Within ML-r²SCAN with HSE06 band edges, a H(O) center in diboron trioxide (#36) (remark: further charges may be stable) is found to have a charge-state transition level (0/1-) referenced to the VBM of 4.80 eV. A P(S) center in Cu2CdSiSe2S2 (#5) was studied in ML-r²SCAN with HSE06 band edges (remark: further charges may be stable), where its charge-state transition level (0/1-) referenced to the VBM equals 0.65 eV.